Surrogate-model predictions

## low quartz (SiO2), complex of the Nb_Si substitutional defect and Ga substituting for Si at nearest-neighbour separation
estimated HSE06 results
energy released by the reaction Ga_Si(-1) + Nb_Si(0) → Ga_Si–Nb_Si(-1): 0.11 eV

## silicon, tellurium on the silicon site beside a lithium atom occupying a silicon site
ML-estimated HSE06 results
binding energy when E_F lies at the conduction band's bottom: 1.86 eV

## rutile SnO2 (P42/mnm), complex of Si replacing a Sn atom and a vacant Sn site
ML-HSE06 results
reaction energy gain for Si_Sn(0) + v_Sn(0) → Si_Sn–v_Sn(0): 1.09 eV

## bixbyite Y2O3, interstitial Li paired with the V_Y defect at nearest-neighbour distance
ML-estimated HSE06 results
pair binding energy for a Fermi level at the conduction band's bottom: 1.86 eV

## zinc-blende AlAs, one Ag atom in place of a host Al atom with Te at a site normally held by As as its nearest neighbour
estimated HSE06 results
charge-conserving binding energy for Ag_Al(-1) + Te_As(+1) → Ag_Al–Te_As(0): 0.69 eV

## wurtzite AlN, Zn on Al's site next to interstitial N
ML-estimated HSE06 results
pair binding energy for a Fermi level at the conduction band's bottom: -1.28 eV

## baddeleyite-type HfO2, 1NN complex of substitutional As on the Hf site with the Al_Hf substitutional defect
surrogate HSE06 results
binding energy (positive if they attract) (Al_Hf(-1) + As_Hf(+1) → Al_Hf–As_Hf(0)): 0.58 eV

## β-Ga2O3, zirconium replacing a gallium atom beside fluorine at an oxygen site
ML-estimated HSE06 results
complex binding energy, F_O(+1) + Zr_Ga(+1) → F_O–Zr_Ga(+2): -0.62 eV

## diamond, substitutional germanium on the carbon sublattice paired with substitutional niobium on the carbon sublattice
ML-HSE06 results
energy lowering upon pairing, Ge_C(0) + Nb_C(0) → Ge_C–Nb_C(0): -1.08 eV

## 2H-WS2 (P63/mmc), Re at a W site next to Ti substituting for W
ML-estimated HSE06 results
binding energy (positive if they attract) (Re_W(+1) + Ti_W(-1) → Re_W–Ti_W(0)): 0.54 eV

## cuprite Cu2O, Re on Cu's site next to a vacancy of O
ML-estimated HSE06 results
complex binding energy, Re_Cu(0) + v_O(0) → Re_Cu–v_O(0): 0.19 eV

## monoclinic ZrO2 (P21/c), Ti-on-Zr substitution in the first coordination shell of Ti at a site normally held by Zr
estimated HSE06 results
neutral-state association energy: 0.11 eV